Machine-learning estimates, not calculations

ML-r²SCAN+rVV10 run on I4/mcm Nb5Ge3(101) on Fm-3m Al(111) finished: W_sep = 2.89 J m-2
ML-r²SCAN+rVV10 run on I4/mcm Nb₅Si₃(100) deposited on P4/nmm InBi(001) finished: W_sep = 2.33 J m-2
ML-r²SCAN+rVV10 run on P21/m TaSe3(001) on P63/mmc Os(0001) finished: W_sep = 2.02 J m-2
ML-r²SCAN+rVV10 run on I4/mmm Y₂BiO₂(101) deposited on R3̄c TeO₃(112̄0) (remark: this method failed a lab check: work of separation) finished: W_sep = 3.55 J m-2
ML-r²SCAN+rVV10 run on Pm3̄m RbAu(110) deposited on Pnma MoO₃(100) finished: W_sep = 0.91 J m-2
ML-r²SCAN+rVV10 run on Pnma SrRuO3(010) on P-4m2 Ga2AsP(001) [zincblende (100)] (remark: this method failed a lab check: work of separation) finished: W_sep = 2.06 J m-2
ML-r²SCAN+rVV10 run on I41/amd TbAsO4(100) on P63mc CuI(10-10) finished: W_sep = 0.37 J m-2
ML-r²SCAN+rVV10 run on Pm-3m ScPt(110) on P4/mcc TaTe4(100) finished: W_sep = 1.22 J m-2
ML-r²SCAN+rVV10 run on interface between Sr(111) and WSi-terminated W₅Si₃(110) (remark: this method has passed no lab check, and failed one on pairs that react) finished: W_sep = 2.06 J m-2
ML-r²SCAN+rVV10 run on P4/nmm ZrS(001) deposited on Ama2 Sr₂SnS₄(100) (remark: this method failed a lab check: work of separation) finished: W_sep = 0.42 J m-2
ML-r²SCAN+rVV10 run on Na(110) on KCl(110) (rock salt structure) (remark: this method failed a lab check: a work of adhesion's change between two substrates) finished: W_sep = 0.29 J m-2
ML-r²SCAN+rVV10 run on P212121 Ag2GeO3(001) on P4/mbm KAlF4(001) finished: W_sep = 0.21 J m-2
ML-r²SCAN+rVV10 run on Fm3̄m LiH(100) deposited on Pm3̄m BaSnO₃(110) finished: W_sep = 0.93 J m-2
ML-r²SCAN+rVV10 run on P6₃/mmc Nb₂AlC(0001) deposited on R3̄m GeSb₂Te₄(0001) (remark: this method failed a lab check: work of separation) finished: W_sep = 2.42 J m-2
ML-r²SCAN+rVV10 run on P4/mbm V₃B₂(100) deposited on Fdd2 Sr₃P₄(110) (remark: this method failed a lab check: work of separation) finished: W_sep = 2.78 J m-2
ML-r²SCAN+rVV10 run on Pbcn V2C(110) on Fd-3m LaNi2(100) finished: W_sep = 3.94 J m-2